Rough figures, taken from calculations and perturbed at random.

Within the approximate HSE06 approximation, the three-dimensional migration energy for Geᵢ diffusion in Si (#227, diamond-cubic, 2+ charge state) (remark: In r2SCAN, at the highest saddle, a mostly empty level lies below the host's valence edge, so the defect may not quite hold this charge there) takes the value 1.31 eV.
The approximate r2SCAN prediction for the migration energy (Em) parallel to [0 0 1] of Caᵢ diffusion in ZrSiO₄ (#141, zircon-type, 2+ charge state) is 0.1 eV.
This section concerns In migration by the interstitial mechanism in AlAs (F-43m, zinc-blende, charge +1), whose three-dimensional migration energy in approximate r2SCAN is 0.6 eV.
The approximate r2SCAN value of the three-dimensional migration energy for Sᵢ diffusion in AlN (#186, wurtzite, neutral charge state) is about 1.2 eV.
For Taᵢ diffusion in ZnTe (#216, zinc-blende, 1+ charge state, unpaired electrons: 2) (remark: The search reached its limit of time before it had tried every likely hop, so a lower path is likelier than usual), the three-dimensional migration energy at the approximate HSE06 level of theory is 1.40 eV.
For vacancy-mediated Y diffusion on the B sublattice in BAs (#216, zinc-blende, 3- charge state) (remark: In r2SCAN the search met a form with two or more host atoms on other elements' sites, 1.8 eV under the path's top), approximate HSE06 gives the three-dimensional migration energy as about 3.55 eV.
Checked the approximate HSE06 migration energy (Em) parallel to [0 0 1] for Geᵢ diffusion in ordered Hf₀.₅Zr₀.₅O₂ (#7, ordered ferroelectric, neutral charge state) and got 1.27 eV.
For the ΔEm for migration in the (0 0 1) plane of vacancy-mediated In diffusion on the Y sublattice in YOF (#166, rhombohedral, 3- charge state), approximate r2SCAN yields about 2.89 eV.
Next is Brᵢ diffusion in YF₃ (#62, orthorhombic, 1- charge state), where approximate HSE06 puts the ΔEm for migration in the (1 0 0) plane at 1.2 eV.
For Coᵢ diffusion in BAs (#216, zinc-blende, neutral charge state, unpaired electrons: 1), the three-dimensional migration energy at the approximate HSE06 level of theory is 1.07 eV.
This section concerns Cuᵢ diffusion in YF₃ (#62, orthorhombic, 2+ charge state, unpaired electrons: 1), whose migration energy (Em) parallel to [0 1 0] in approximate r2SCAN is about 1.5 eV.
System: vacancy-mediated Ca diffusion on the Ga sublattice in Ga₂O₃ (#12, β-phase, 4- charge state) (remark: The guest and the vacancy have formal charges of one sign, so they may repel, and be kept together only by the definition; In r2SCAN a form with the empty site further from the guest, or the host further rearranged, lies up to 0.5 eV below the lowest compact form; The r2SCAN search in 90 sites also met a path whose top is at only about 1.8 eV); functional: approximate HSE06; migration energy (Em) parallel to [0 1 0]: about 2.34 eV.
System: vacancy-mediated Nb diffusion on the Zr sublattice in ZrO₂ (#14, monoclinic, 3- charge state); functional: approximate r2SCAN; migration energy (Em) parallel to [0 0 1]: 3.0 eV.
Note on Hᵢ diffusion in AlAs (#216, zinc-blende, 1- charge state): three-dimensional migration energy with approximate r2SCAN is 1.03 eV.
When Br migration by the interstitial mechanism in SrTiO3 (I4/mcm, tetragonal, charge -1) (remark: r2SCAN's barrier changed by +0.34 eV from the smaller supercell to the larger, so it may not be converged in the cell's size) is treated with approximate r2SCAN, the three-dimensional migration energy is 1.77 eV.
The value we adopt for the approximate r2SCAN ΔEm for migration in the (0 0 1) plane of Liᵢ diffusion in SiC (#186, 4H, 1+ charge state) is about 1.92 eV.
Note on Beᵢ diffusion in HfSiO₄ (#141, zircon-type, 2+ charge state): migration energy (Em) parallel to [0 0 1] with approximate HSE06 is about 0.68 eV.
